Values estimated by a neural network for known or invented materials:

With ML-r2SCAN+rVV10, we obtain for the (0001) surface of Li4Ga8Ni3Pd (space group P-3) an E<sub>vac</sub> − E<sub>F</sub> of 3.26 eV. Calculations on Hf1 La1 Sn1 (space group No. 129) with ML-HSE06 yield a predicted energy band gap of 0.00 eV. Calculations on Pd12Pt3Ag (space group P4/mmm) with ML-r2SCAN yield a Drude plasma frequency of 5.25 eV. With ML-r2SCAN, we obtain for Ge2 N1 Ni2 O1 (space group No. 139) a bulk modulus K of 125 GPa.